{"formula": "amorphous CaO gate dielectric on Si3Ge", "xc": "ML-r2SCAN with hybrid band edges", "remark": "a learned potential made the glass; this method failed a lab check", "electron barrier height [eV]": 1.3}
{"formula": "amorphous Y0.6Hf0.4O1.7 gate dielectric on InGaP2", "xc": "ML-r2SCAN with hybrid band edges", "remark": "a learned potential made the glass; this method failed a lab check", "electron barrier height [eV]": 1.9}
{"formula": "amorphous Hf2Ta2O9 on Si3Ge", "xc": "ML-r2SCAN with hybrid band edges", "remark": "a learned potential made the glass; this method failed a lab check", "electron barrier height [eV]": 1.2}
{"formula": "amorphous Ta0.7Sr0.3O2.05 gate dielectric on Si", "xc": "ML-r2SCAN with hybrid band edges", "remark": "a learned potential made the glass; this method failed a lab check", "electron barrier height [eV]": 1.0}
{"formula": "amorphous Sr0.8Ta0.2O1.11N0.12 gate dielectric on Ge", "xc": "ML-r2SCAN with hybrid band edges", "remark": "a learned potential made the glass; this method failed a lab check", "electron barrier height [eV]": 2.0}
{"formula": "amorphous Nb0.7Al0.3O2.2 on monolayer MoS2", "xc": "ML-r2SCAN with hybrid band edges", "remark": "a learned potential made the glass; this method failed a lab check", "electron barrier height [eV]": 0.7}
{"formula": "amorphous Al0.8Sc0.2O1.29N0.14 on GaN", "xc": "ML-r2SCAN with hybrid band edges", "remark": "a learned potential made the glass; this method failed a lab check", "electron barrier height [eV]": 2.3}
{"formula": "amorphous Al0.7Sn0.3O1.2N0.3 on monolayer MoS2", "xc": "ML-r2SCAN with hybrid band edges", "remark": "a learned potential made the glass; this method failed a lab check", "electron barrier height [eV]": 0.5}